Estimates for ideal, clean interfaces

a film of Ca4Sb2O(001) on BaS3(001) was studied in ML-predicted r2SCAN+rVV10, where its work of separation equals 0.76 J/m².
Within ML-predicted r2SCAN+rVV10, P63/mmc Hf(0001) on I4/mmm La2BiO2(103) is found to have a work of separation of 2.3 J/m².
a film of YbIn(100) on Mn2Au(001) was studied in ML-predicted r2SCAN+rVV10, where its work of separation equals 2.63 J/m².
Within ML-predicted r2SCAN+rVV10, a film of Ag(110) on FeCo(110) is found to have a work of separation of 2.81 J/m².
a film of TaP(001) on Zr2Si(101) was studied in ML-predicted r2SCAN+rVV10, where its work of separation equals 4.42 J/m².
a film of Pt2Si(101) on Ag(100) was studied in ML-predicted r2SCAN+rVV10, where its work of separation equals 2.29 J/m².
Within ML-predicted r2SCAN+rVV10, a film of Pt2Si(101) on ScTaO4(010) (remark: this method failed a lab check: work of separation) is found to have a work of separation of 0.69 J/m².
a film of SrGd2O4(001) on cubic CdSe(110) was studied in ML-predicted r2SCAN+rVV10, where its work of separation equals 0.5 J/m².
Within ML-predicted r2SCAN+rVV10, a film of NiSb2(101) on RbIO3(11-20) (remark: this method failed a lab check: work of separation) is found to have a work of separation of 0.37 J/m².
Within ML-predicted r2SCAN+rVV10, a film of bcc W(100) on tetragonal YSi2(101) is found to have a work of separation of 4.51 J/m².
Within ML-predicted r2SCAN+rVV10, the FeB-structured TiB(101)–Zn(0001) interface (remark: this method has passed no lab check, and failed one on pairs that react) is found to have a work of separation of 2.41 J/m².
Within ML-predicted r2SCAN+rVV10, the fluorite-structured BaF2(110)–Au(001) interface (remark: this method failed a lab check: a work of adhesion's change between two substrates) is found to have a work of separation of 0.41 J/m².
Within ML-predicted r2SCAN+rVV10, a film of Nb2GaC(0001) on TiIr3(110) is found to have a work of separation of 6.21 J/m².
Within ML-predicted r2SCAN+rVV10, a film of Cu(100) on CaCrO4(110) (remark: this method failed a lab check: work of separation) is found to have a work of separation of 0.9 J/m².
Within ML-predicted r2SCAN+rVV10, the thortveitite-structured Y2Si2O7(111)–Cu(111) interface (remark: this method failed a lab check: a work of adhesion's change between two substrates) is found to have a work of separation of 0.79 J/m².
a film of ScPd3(110) on Cu(100) was studied in ML-predicted r2SCAN+rVV10, where its work of separation equals 3.26 J/m².
a film of ZrN(100) on Pd4S(001) was studied in ML-predicted r2SCAN+rVV10, where its work of separation equals 2.95 J/m².
Within ML-predicted r2SCAN+rVV10, a film of GaSb(110) on MgF2(110) is found to have a work of separation of 0.23 J/m².
Within ML-predicted r2SCAN+rVV10, a film of TiSi2(111) (Fddd) on Sr2Nb2O7(010) (remark: this method failed a lab check: work of separation) is found to have a work of separation of 0.84 J/m².
Within ML-predicted r2SCAN+rVV10, Fd-3m Bi2Ir2O7(111) on P63/mmc Tc(0001) is found to have a work of separation of 3.43 J/m².
P6/mmm YSi2(10-10) on Fm-3m PtSn2(111) was studied in ML-predicted r2SCAN+rVV10, where its work of separation equals 1.24 J/m².
Within ML-predicted r2SCAN+rVV10, a film of Pd4S(001) on Zr9S2(001) is found to have a work of separation of 5.25 J/m².
a film of ZrRh3(111) on Au(111) was studied in ML-predicted r2SCAN+rVV10, where its work of separation equals 3.63 J/m².
Within ML-predicted r2SCAN+rVV10, P4/nmm LiOH(001) on R-3m RbErO2(0001) is found to have a work of separation of 0.16 J/m².